Machine-learning estimates, not calculations

{"formula": "Pm-3m YPt3(110) on P21/c MoO2(100)", "xc": "surrogate r2SCAN+rVV10", "W_sep [J/m^2]": 2.1}